Estimates, from a fitted model

For each compound: ML-estimated thermal conductivity [W/(cm K)]; ML-estimated bulk modulus K [GPa]; ML-estimated volume per atom V₀ [Å³ per atom]
CaH4O6Se 0.0137 40 10.9
GePS3 0.0284 18 23
BaIn2SiSe6 (R3) 0.0055 35 28
Hf3O12Yb4 0.0343 170 12.4
HfO8Se2 0.0334 66 13.4
Al3Ca4LaO10 0.0198 120 13.1
Ba4ErB3O10 0.0157 77 15.0
Ga3O11SiTb3 0.0257 160 12.1
Zr0.89V0.11Se2 0.0297 38 24
Zn0.37Cd2.63P2 0.0212 65 22
Ca2.4Er1.6Bi3 0.0140 46 31
Lu3Cl4 0.0205 36 26
O7SrTe2 0.0289 90 13.6
Zr0.88Ti0.12CoSb 0.115 130 18.4
Zr0.94Y0.06O1.926 0.0426 190 11.5
Cs6PrSn3Cl18Br3 0.00466 12 33